# Values estimated by a neural network for real and hypothetical materials

Crystal; Functional; Remark; Result
amorphous Ga41Ge59; ML-HSE06; a learned potential made the glass; predicted energy gap excluding band tails 1.75 eV
amorphous Si54Sr38Mg8 oxynitride with 20% N; ML-r2SCAN; a learned potential made the glass; predicted energy gap including band tails 3.35 eV
glassy As42S21Te19Ge18; ML-r²SCAN+D3; a learned potential made the glass; predicted energy gap excluding band tails 1.30 eV
glassy As60Se37Ge3; ML-HSE06; a learned potential made the glass; predicted energy gap excluding band tails 1.93 eV
glassy Al2O3-SrO-SiO2 (molar ratio 55:34.1:10.9); ML-r2SCAN; a learned potential made the glass; predicted energy gap including band tails 4.05 eV
glassy GeO2-Al2O3 (molar ratio 89.5:10.5); ML-r2SCAN; a learned potential made the glass; predicted energy gap including band tails 3.65 eV
glassy Si33Se23Te19Sb17As8; ML-HSE06; a learned potential made the glass; predicted energy gap excluding band tails 1.72 eV
glassy TiO2-SiO2 (molar ratio 55:45); ML-HSE06; a learned potential made the glass; predicted energy gap including band tails 4.33 eV